Machine-learning estimates, not calculations

beta-Si3N4, Al substituting for Si with an interstitial O atom as its nearest neighbour / ML-predicted HSE06 (remark: shallow levels aren't counted) / transition level above valence band (+1/0): 0.15 eV
monoclinic HfO2, nearest-neighbour pair of an interstitial Mn atom and Cd on the Hf sublattice / estimated HSE06 (remark: shallow levels aren't counted) / thermodynamic +3/+2 level above the valence band: 0.98 eV
cubic Y2O3 [Ia-3], nearest-neighbour configuration of one Mn atom in place of a host Y atom and As at a site normally held by O / surrogate HSE06 (remark: shallow levels aren't counted) / +1/0 level, VBM-referenced: 2.66 eV
wurtzite GaN [P63mc], missing gallium atom beside hafnium in place of one gallium atom / surrogate HSE06 (remark: shallow levels aren't counted) / ε(-1/-2) referenced to the valence band edge: 1.83 eV
Si2N2O [Cmc21], nearest-neighbour configuration of a single Fe atom replacing Si and the Be interstitial / ML-predicted HSE06 (remark: shallow levels aren't counted) / transition level above valence band (-1/-2): 5.46 eV
α-Al2O3, C_Al substitutional defect immediately neighbouring Fe at a site normally held by Al / surrogate HSE06 (remark: shallow levels aren't counted) / thermodynamic charge transition level (-1/-2) from the valence band: 5.14 eV
diamond cubic Si [Fd-3m, No. 227], substitutional Al impurity complexed with vanadium in an interstitial position / ML-estimated HSE06 (remark: shallow levels aren't counted) / transition level ε(2+/+) measured from the VBM: 0.02 eV
low quartz (SiO2), As_O substitution next to an O_i interstitial / estimated HSE06 (remark: shallow levels aren't counted) / +2/+1 ionization level above the VBM: 0.96 eV
monoclinic ZrO2, complex of a single W atom replacing Zr and a single H interstitial at nearest-neighbour separation / ML-predicted HSE06 (remark: shallow levels aren't counted) / energy of the +1/0 transition above the valence band top: 3.62 eV
beta-Ga2O3 [C2/m], Mg_Ga substitutional defect as a nearest neighbour of the C_i defect / ML-estimated HSE06 (remark: shallow levels aren't counted) / (+1/0) level measured from the valence band maximum: 2.86 eV
HfZrO4 [Pc], Lu on Zr's site next to Sc on Hf's site, an ordered alloy / ML-HSE06 (remark: shallow levels aren't counted) / +2/+1 ionization level above the VBM: 0.39 eV
α-quartz GeO2, B at a site normally held by Ge in the first coordination shell of Na occupying one Ge site / estimated HSE06 (remark: shallow levels aren't counted) / -1/-2 thermodynamic level (from VBM): 2.67 eV
zinc-blende SiC, Be on Si's site next to interstitial Co / surrogate HSE06 (remark: shallow levels aren't counted) / 0/-1 charge-state transition energy above the VBM: 1.71 eV
zinc-blende GaP, complex of a La atom occupying a Ga site and an extra, interstitial Cl atom / ML-predicted HSE06 (remark: shallow levels aren't counted) / transition level for +1/0 relative to the VBM: 1.11 eV
germanium, single Sn atom replacing Ge and a single Fe interstitial side by side / ML-predicted HSE06 (remark: shallow levels aren't counted) / thermodynamic +1/0 level above the valence band: 0.51 eV
zinc-blende CdTe, Mn_Cd-Ta_Cd complex / surrogate HSE06 (remark: shallow levels aren't counted) / thermodynamic charge transition level (+1/0) from the valence band: 1.01 eV